Estimates only: a machine-learned model predicted what each named method would give, and no value below is a calculation or measurement. Some random noise has been added.

What does surrogate r2SCAN give for the segregation energy of interstitial Mo at the interface between TaGe2 (CrSi2 type) and Si(001) (remark: an idealized interface)? -1.3 eV.
Applied to a single S interstitial trapped by a vacancy decorated with three Ge on adjacent substitutional sites in Si (Fd-3m) (remark: all defects neutral), surrogate HSE06 gives the stepwise interstitial binding energy as about 5.05 eV.
Modelling Pb(111) on RuB2(110) (ruthenium diboride structure) with 1.0e15 B atoms per square centimetre where the two meet (remark: this method has passed no lab check, and failed one on pairs that react) with surrogate r2SCAN+rVV10, one finds that the relaxed interfacial work of separation is about 1.13 J/m2.
The surrogate HSE06 prediction for the interstitial-to-cluster binding energy of the defect in Ge made by adding a single Cu interstitial to a cluster of four Be substituted next to a vacancy (remark: all defects neutral) is 1.9 eV.
The short answer is that the surrogate HSE06 neutral-pair binding energy for Cl on the S sublattice immediately neighbouring Cl at a site normally held by S in monolayer MoS2 is 1.08 eV.
If surrogate HSE06 is used for the nearest-neighbour configuration of Ru at a site normally held by Si and Pt at an interstitial site in SiGe (F-43m), the resulting binding energy (drop in energy from two distant neutral defects to one neutral pair) is 1.2 eV.
Q: What is the surrogate HSE06 pair binding energy for a pair of adjacent defects in hexagonal La2O3 comprising the Sc-on-La substitution and Bi at a site normally held by O (remark: all defects neutral)? A: 1.0 eV.
The pair binding strength (energy by which the neutral pair lies below its separate neutral constituents) for one Cr atom in place of a host Si atom with Ta occupying one Si site as its nearest neighbour in SiGe (F-43m), according to surrogate HSE06, is about 1.4 eV.
